Cl$_\text{S}$ in ordered CaTe$_{0.2}$S$_{0.8}$ in No. 12 (growth conditions giving the lowest defect formation energy) was studied in ML-r²SCAN with HSE06 band edges (remark: further charges may be stable), where its E$_{form}$ (E$_{F}$ at midgap) equals -0.8 eV.
Sn$_\text{Te}$ in ordered Mg$_{0.25}$Cd$_{0.75}$Te in No. 38 was studied in an ML model of the study of a defect (r²SCAN+rVV10, against HSE06's band edges, with one trapped carrier's self-interaction removed) (remark: further charges may be stable), where its defect formation energy E$_{f}$ (E$_{F}$ at midgap, most favorable chemical potentials) equals 2.1 eV.
Within ML-r²SCAN with HSE06 band edges, Sn$_\text{Bi}$ in half-Heusler ZrCoBi (growth conditions giving the lowest defect formation energy) (remark: further charges may be stable) is found to have an E$_{form}$ (E$_{F}$ at midgap) of -0.2 eV.
Interstitial La in BaNb2O6 in Pbam (in the growth that favours it most) was studied in ML-r²SCAN with HSE06 band edges (remark: further charges may be stable), where its E$_{form}$ (E$_{F}$ at midgap) equals -1.0 eV.
Within ML-r²SCAN with HSE06 band edges, interstitial Cl in SrYF5 in C2/c (in the growth that favours it most) (remark: further charges may be stable) is found to have an E$_{form}$ (E$_{F}$ at midgap) of 2.5 eV.
Within ML-r²SCAN+rVV10 with HSE06 band edges, C$_\text{As}$ in CdSnAsP in No. 24 (growth conditions giving the lowest defect formation energy) (remark: further charges may be stable) is found to have an E$_{form}$ (E$_{F}$ at midgap) of 2.9 eV.
Within an ML model of the study of a defect (r²SCAN+rVV10, against HSE06's band edges), Na$_\text{i}$ in K$_{2}$PdAs$_{2}$Se$_{6}$ in No. 147 (remark: further charges may be stable) is found to have a defect formation energy E$_{f}$ (E$_{F}$ at midgap, most favorable chemical potentials) of 0.7 eV.
Within ML-r²SCAN with HSE06 band edges, Se on O's site in Sn2O(SO4) in P-421c (in the growth that favours it most) (remark: further charges may be stable) is found to have an E$_{form}$ (E$_{F}$ at midgap) of 1.2 eV.
P$_\text{i}$ in Sr$_{2}$PaP$_{3}$ in No. 70 (growth conditions giving the lowest defect formation energy) was studied in ML-r²SCAN+rVV10 with HSE06 band edges (remark: further charges may be stable), where its E$_{form}$ (E$_{F}$ at midgap) equals 1.7 eV.
Co$_\text{Sn}$ in TiSnO$_{4}$ in No. 8 (growth conditions giving the lowest defect formation energy) was studied in ML-r²SCAN with HSE06 band edges (remark: further charges may be stable), where its E$_{form}$ (E$_{F}$ at midgap) equals 1.0 eV.
Cl$_\text{Se}$ in InGeSe in No. 166 (growth conditions giving the lowest defect formation energy) was studied in ML-r²SCAN+rVV10 with HSE06 band edges (remark: further charges may be stable), where its E$_{form}$ (E$_{F}$ at midgap) equals 0.6 eV.
Within ML-r²SCAN with HSE06 band edges, N$_\text{P}$ in Sr$_{3}$P$_{14}$ in No. 14 (growth conditions giving the lowest defect formation energy) (remark: further charges may be stable) is found to have an E$_{form}$ (E$_{F}$ at midgap) of 1.4 eV.
Within ML-r²SCAN+rVV10 with HSE06 band edges, Ce$_\text{Mg}$ in MgSe in No. 186 (growth conditions giving the lowest defect formation energy) (remark: further charges may be stable) is found to have an E$_{form}$ (E$_{F}$ at midgap) of 0.8 eV.
Li$_\text{Sr}$ in ordered Ba$_{0.25}$Sr$_{0.75}$F$_{2}$ in No. 221 (growth conditions giving the lowest defect formation energy) was studied in ML-r²SCAN with HSE06 band edges (remark: further charges may be stable), where its E$_{form}$ (E$_{F}$ at midgap) equals -0.3 eV.
V$_\text{O}$ in CaH$_{2}$As$_{2}$O$_{7}$ in No. 15 (growth conditions giving the lowest defect formation energy) was studied in ML-r²SCAN with HSE06 band edges (remark: further charges may be stable), where its E$_{form}$ (E$_{F}$ at midgap) equals 1.1 eV.
Within ML-r²SCAN with HSE06 band edges, V$_\text{O}$ in Pb$_{2}$NbO$_{2}$(TeO$_{3}$)$_{2}$Cl in No. 4 (growth conditions giving the lowest defect formation energy) (remark: further charges may be stable) is found to have an E$_{form}$ (E$_{F}$ at midgap) of 0.8 eV.
Within ML-r²SCAN with HSE06 band edges, Ga on Ca's site in Ca6ZnCd2Sb4N2 in I4/mmm (in the growth that favours it most) (remark: further charges may be stable) is found to have an E$_{form}$ (E$_{F}$ at midgap) of 1.4 eV.
H$_\text{i}$ in Na$_{2}$O$_{2}$ in No. 194 was studied in an ML model of the study of a defect (r²SCAN, against HSE06's band edges) (remark: further charges may be stable), where its defect formation energy E$_{f}$ (E$_{F}$ at midgap, most favorable chemical potentials) equals 0.5 eV.
V$_\text{H}$ in Ge$_{2}$N$_{3}$H in No. 36 was studied in an ML model of the study of a defect (r²SCAN, against HSE06's band edges) (remark: further charges may be stable), where its defect formation energy E$_{f}$ (E$_{F}$ at midgap, most favorable chemical potentials) equals 2.0 eV.
Within ML-r²SCAN with HSE06 band edges, H$_\text{i}$ in MgSe$_{2}$O$_{5}$ in No. 60 (growth conditions giving the lowest defect formation energy) (remark: further charges may be stable) is found to have an E$_{form}$ (E$_{F}$ at midgap) of 1.3 eV.
H$_\text{i}$ in InAl$_{2}$Sb$_{3}$ in No. 186 was studied in an ML model of the study of a defect (r²SCAN+rVV10, against HSE06's band edges) (remark: further charges may be stable), where its defect formation energy E$_{f}$ (E$_{F}$ at midgap, most favorable chemical potentials) equals 1.4 eV.
Within an ML model of the study of a defect (r²SCAN, against HSE06's band edges), Ag$_\text{i}$ in ordered Sc$_{0.25}$Ga$_{0.75}$N in No. 8 (remark: further charges may be stable) is found to have a defect formation energy E$_{f}$ (E$_{F}$ at midgap, most favorable chemical potentials) of 4.6 eV.
Mg$_\text{Tb}$ in Tb$_{3}$InS$_{6}$ in No. 36 (growth conditions giving the lowest defect formation energy) was studied in ML-r²SCAN with HSE06 band edges (remark: further charges may be stable), where its E$_{form}$ (E$_{F}$ at midgap) equals 0.5 eV.
Within ML-r²SCAN+rVV10 with HSE06 band edges, In$_\text{Zn}$ in MgCdZn$_{2}$S$_{4}$ in No. 121 (growth conditions giving the lowest defect formation energy) (remark: further charges may be stable) is found to have an E$_{form}$ (E$_{F}$ at midgap) of -0.3 eV.